Y3BiSe3S3 (Imm2), at 300 kelvin; ML-r2SCAN+rVV10; lattice thermal diffusivity: 1.71 mm²/s
CuPdO3 (P-42m), at 300 kelvin; ML-r2SCAN+U; lattice thermal diffusivity: 10.0 mm²/s
BaMgAsF (P4/nmm), at 300 kelvin; ML-r2SCAN meta-GGA; lattice thermal diffusivity: 3.07 mm²/s
ScAsSe (Pnma), at 300 kelvin; ML-r2SCAN+rVV10; lattice thermal diffusivity: 2.91 mm²/s
Bi3ScO6 (P2_1/m), at 300 kelvin; ML-r2SCAN+rVV10; lattice thermal diffusivity: 0.72 mm²/s
Cd3SnGe2Te6 (P3m1), at 300 K; ML-r2SCAN+rVV10; lattice thermal diffusivity: 0.75 mm²/s
Na2Mn3V2O8(CO3) (P6_3/m), at 300 kelvin; ML-r2SCAN+U; lattice thermal diffusivity: 0.93 mm²/s
BaAgScTe3 (P2_1/m), at 300 kelvin; ML-r2SCAN meta-GGA; lattice thermal diffusivity: 0.94 mm²/s
RaSc2Zn2CSeO7 (Cm), at 300 kelvin; ML-r2SCAN meta-GGA; lattice thermal diffusivity: 1.01 mm²/s
bismuth sulfochloride (BiSCl) (Pnma), at 300 kelvin; ML-r2SCAN+rVV10; lattice thermal diffusivity: 0.92 mm²/s
potassium pyrosulfate (K2S2O7) (P4/nmm), at 300 kelvin; ML-r2SCAN meta-GGA; lattice thermal diffusivity: 0.45 mm²/s
MgMnInOsO6 (R3m), at 300 kelvin; ML-r2SCAN meta-GGA; lattice thermal diffusivity: 2.10 mm²/s
tin(IV) fluoride (SnF4) (Fdd2), at 300 kelvin; ML-r2SCAN meta-GGA; lattice thermal diffusivity: 0.84 mm²/s
K2ThTeO6 (Fm-3m), at 300 kelvin; ML-r2SCAN meta-GGA; lattice thermal diffusivity: 3.13 mm²/s
CdPtF6 (R-3), at 300 kelvin; ML-r2SCAN meta-GGA; lattice thermal diffusivity: 1.15 mm²/s
CuMn2GeTe4 (I-42m), at 300 K; ML-r2SCAN meta-GGA; lattice thermal diffusivity: 2.17 mm²/s
Li2PdSb2O7 (Imma), at 300 K; ML-r2SCAN meta-GGA; lattice thermal diffusivity: 4.1 mm²/s
LuBi15Zr16O56 (R-3m), at 300 kelvin; ML-r2SCAN meta-GGA; lattice thermal diffusivity: 0.58 mm²/s
LaBi3Sb2Cl2O8 (P4/mmm), at 300 kelvin; ML-r2SCAN meta-GGA; lattice thermal diffusivity: 1.33 mm²/s
BiGaTeS6 (P312), at 300 kelvin; ML-r2SCAN meta-GGA; lattice thermal diffusivity: 1.02 mm²/s
BiAsS3 (R-3), at 300 K; ML-r2SCAN+rVV10; lattice thermal diffusivity: 0.94 mm²/s
Ti3Cr4SiS14 (P-1), at 300 kelvin; ML-r2SCAN+rVV10; lattice thermal diffusivity: 3.28 mm²/s
NaSb (P2_12_12_1), at 300 kelvin; ML-r2SCAN meta-GGA; lattice thermal diffusivity: 0.45 mm²/s
CaHf2CuPF9 (Cc), at 300 K; ML-r2SCAN meta-GGA; lattice thermal diffusivity: 0.51 mm²/s